# Machine-learning estimates for known or invented materials (not simulated directly)

## C10H13ErO2S2 (P-1)
ML-r2SCAN+rVV10 results
m_h: 5.1 m_e